Learned estimates of DFT results (not calculations)

ML-hybrid DFT (HSE06) run on Bi3BrCl7 (Cm) finished: predicted bandgap energy = 1.39 eV
ML-r²SCAN+rVV10 with HSE06 band edges run on tetragonal Bi₂O₂Se (112)/α-B₆O (0001) heterojunction, coincidence cell 2 finished: ΔEv (Bi₂O₂Se relative to B₆O) = 0.79 eV
ML-DFT (r2SCAN) run on AgCa₂BaF₈ (No. 2) (remark: without LO-TO splitting) finished: highest optical phonon frequency at Γ = 438 cm^-1
ML-r²SCAN+rVV10 run on two-layer As₂Se₂S (remark: this method failed a lab check) finished: work of separation = 0.313 J m-2
ML-DFT (r2SCAN) run on Si₂₄.₃Ti₉O₆₆.₇ glass (remark: a learned potential made the glass) finished: energy of formation (E_form) = -2.94 eV/atom
ML-r²SCAN+rVV10 with HSE06 band edges run on monolayer WSi2N4 on Td-WTe2 (remark: this method failed a lab check) finished: n-type SBH = 1.58 eV
ML-hybrid DFT (HSE06) run on NbAu₃Te₄ (No. 215), Ti at the Nb position (remark: further charges may be stable) finished: ε(0/-1) − Ev = 0.04 eV
ML-r²SCAN+rVV10 run on CdSrS₂(101̄4) slab (No. 166) finished: ionization energy = 4.97 eV
ML-HSE06 on a learned potential's paths run on Al₃InN₄ (No. 8), vacancy-mediated In self-diffusion, ion charge: 3, path: the easiest finished: migration energy = 1.24 eV
an ML model of the study of adsorption in HSE06 (starting from r²SCAN's structures) run on TlGdP₂O₈(101) slab (No. 119) finished: ΔE_H* (HSE06) = -1.03 eV
ML-r²SCAN+rVV10 run on spinel Co₃O₄ (110) on top of tetragonal Sr₄As₂O (001) (remark: this method failed a lab check) finished: work of separation = 1.69 J m-2
ML-r²SCAN+rVV10 with HSE06 band edges run on cubic SrF₂ (110)/cubic AlSb (110) heterojunction finished: ΔEv (SrF₂ relative to AlSb) = -6.20 eV